# Estimates from a network trained on simulations for possibly hypothetical materials (not calculations)

compound	space group	case	theory	remark	result
Ba2Pd2Bi	Immm	-	ML-r2SCAN meta-GGA	-	ω_p 3.2 eV
LiPd2O2Ga	Pmmm	-	ML-r2SCAN meta-GGA	-	estimated band gap 0.0 eV
ScNb3O6	P6_322	-	ML-r2SCAN meta-GGA	-	formation enthalpy -3.0 eV atom⁻¹
TmNiIn	P-62m	(0001) surface	ML-r2SCAN meta-GGA	-	γ_surf 1.5 J m⁻²
Ca8Pt	I4/m	(310) surface	ML-r2SCAN meta-GGA	-	workfunction 2.8 eV
Pb(001) deposited on thortveitite-structured Y2Si2O7(110)	-	-	ML-r²SCAN+rVV10	this method failed a lab check	work of separation W_sep 0.4 J m⁻²
Ca2BeP2	Cmc21	interstitial P	ML-HSE06 hybrid DFT	further charges may be stable	(0/-) charge transition level above the VBM 0.7 eV
Sr2La4Sn3Se12	P1	(011) surface	ML-r2SCAN meta-GGA	-	ionization potential 4.9 eV
Hf3Pd4Ge2As2	Immm	-	ML-r2SCAN meta-GGA	-	estimated band gap 0.0 eV
tetragonal Nb5Si3(110)/monoclinic Y2Si2O7(110) stack	-	-	ML-r²SCAN+rVV10 with HSE06 band edges	this method failed a lab check	Schottky barrier to the conduction band 1.7 eV
B2 AgCd	-	-	ML-r²SCAN+rVV10	-	estimated band gap 0.0 eV
amorphous 36ZrO2·36SnO2·28TiO2	-	-	ML-r²SCAN with HSE06's shift	a learned potential made the glass; this method failed a lab check	estimated optical gap E_opt from Tauc extrapolation 4.0 eV
HgBeTe2	P-62m	Hg vacancy, optimal growth conditions for forming the defect	ML-r²SCAN+rVV10 with HSE06 band edges	further charges may be stable	formation energy with the Fermi level at midgap 0.2 eV
LaMn2Si2	Imma	(110) surface	ML-r2SCAN meta-GGA	-	workfunction 3.3 eV
LaScN2	R-3m	neutral N vacancy, N-rich conditions	ML-r2SCAN meta-GGA	-	ΔE_f 2.1 eV
Ca6Si2O9Te	Fm-3m	-	ML-HSE06 with spin-orbit coupling where it matters, over all directions	-	average electron effective mass 0.5 mₑ
YAuF6	C2/m	(001) face, from the bulk band edges	ML-r2SCAN meta-GGA	-	ionization potential 9.1 eV
KBaPrWO6	F-43m	-	ML-r2SCAN meta-GGA	without LO-TO splitting	top zone-centre optical mode 864 cm⁻¹
Y5SiGeTeS	Cmce	(111) surface	ML-r²SCAN+rVV10	-	γ_surf 1.1 J m⁻²
Si0.96875Sn0.03125/In0.375Ga0.625P on Si0.75Ge0.25(110)	-	-	ML-HSE06 + spin-orbit coupling	this method failed a lab check	CBO (In0.375Ga0.625P − Si0.96875Sn0.03125) 0.4 eV
a-As16Te11Se73	-	-	an ML model of a learned potential	-	density ρ 4.4 g/cm^3
amorphous 71Y2O3·29La2O3	-	-	ML-r²SCAN+rVV10	a learned potential made the glass	density ρ 5.4 g/cm^3
amorphous Pd70Ni22Te8	-	-	ML-r2SCAN meta-GGA	a learned potential made the glass	ΔE_f 0.0 eV atom⁻¹
Mo host with V solute at T = 600 K	-	-	ML-r2SCAN meta-GGA	-	grain-boundary segregation free energy ΔG_seg 0.0 eV
ErGa3 in contact with AlP(001)	-	-	ML-r2SCAN meta-GGA	-	specific interfacial energy 0.3 J m⁻²
SrSnSe2	Fd-3m	-	ML-HSE06 hybrid DFT	-	estimated band gap 2.0 eV
La17CrSn6O36	P1	-	ML-HSEsol	-	estimated band gap 2.8 eV
LaYO3–BaTiO3 heterointerface grown on PbHfO3(001)	-	-	an ML model of a dielectric-dependent hybrid + spin-orbit coupling	this method failed a lab check	VBO (LaYO3 − BaTiO3) -0.4 eV
Al7GaGe2Pd2	I-42m	(105) face	ML-RPBE	-	DFT-RPBE adsorption energy E_ads of C 2.9 eV
AlAs/In0.3125Al0.6875As0.375P0.625 on GaAs0.5625Sb0.4375(110)	-	-	ML-HSE06 + spin-orbit coupling	this method failed a lab check	CBO (In0.3125Al0.6875As0.375P0.625 − AlAs) -0.1 eV
Zr16Sn7GeAu24	P6_3/m	(10-11) face	ML-RPBE	-	DFT-RPBE adsorption energy E_ads of H -0.5 eV
cubic BaO(100) on cubic KZnF3(100)	-	-	ML-r²SCAN+rVV10 with HSE06 band edges	-	VBO (BaO − KZnF3) 2.2 eV